Source of all values: a machine-learned model estimating the named method's output, not calculations or measurements. Some random noise has been added.

Modelling a complex of Si occupying one Mo site and a single O atom replacing S at nearest-neighbour separation in monolayer MoS2 with surrogate HSE06, one finds that the neutral binding energy (referenced to the two isolated neutral defects, positive if pairing is favoured) is 0.4 eV.
Entry for the nearest-neighbour configuration of a single Bi atom replacing O and interstitial Ru in polar orthorhombic HfO2: surrogate HSE06 pair dissociation energy (energy needed to split the neutral pair into isolated neutral defects) = about 2.8 eV.
[surrogate HSE06] The pair stabilization energy (energy saved by combining two neutral defects into a neutral complex) for germanium containing one Be atom in place of a host Ge atom and a single Fe interstitial as nearest neighbours is 1.7 eV.
Checked the surrogate HSE06 incremental binding energy (separate cluster and interstitial minus the combined complex, all neutral) for the Cr interstitial trapped by a vacancy with two Mg on neighbouring lattice sites in Ge (Fd-3m) and got about 1.5 eV.
The surrogate r2SCAN interfacial work of separation for Ni(111) in contact with Ga2O3(0001) (corundum structure) across an interface containing 4.7 atoms/nm² of B (remark: not checked against measurements) is 2.8 J/m².
If you need the work of separation (relaxed, with the impurity staying on whichever surface gives the lower energy) for the CuAu(101)/YB6(111) (calcium hexaboride structure) boundary decorated with H at an areal density of 4.3 nm^-2 (remark: this method has passed no lab check, and failed one on pairs that react), surrogate r2SCAN+rVV10 gives 1.5 J/m2.
System: substitutional S at the junction of amorphous Y0.6B0.4O1.5 and Si(001) (remark: an idealized interface; a learned potential made the glass); functional: surrogate r2SCAN; dopant segregation energy: -1.4 eV.
Checked the surrogate r2SCAN+rVV10 work of separation after relaxation for the interface between Ru(0001) and rock salt-type MgO(110) containing F at 12.1 atoms per nm² (remark: this method failed a lab check: a work of adhesion's change between two substrates) and got 1.8 J/m².
The relaxed work of separation (cost per unit area of detaching the film, with the impurity on the more favourable face) that surrogate r2SCAN+rVV10 assigns to the Au(111)/Ta-ended ε-Fe2N-type Ta2N(0001) interface with H at a coverage of 0.62 ML (remark: this method has passed no lab check, and failed one on pairs that react) is 2.5 J/m2.
The short answer is that the surrogate HSE06 defect binding energy (pair and separate parts all uncharged, positive means bound) for SiGe with substitutional Ca on the Ge site sitting right next to an interstitial C atom is about 1.6 eV.
The surrogate HSE06 data give the neutral binding energy (referenced to the two isolated neutral defects, positive if pairing is favoured) for a single H atom replacing Te directly beside a single N interstitial in ZnTe as 3.39 eV.
Entry for the Ru_i defect with Be occupying one Ge site as its nearest neighbour in Ge (Fd-3m): surrogate HSE06 binding energy (drop in energy from two distant neutral defects to one neutral pair) = 1.81 eV.
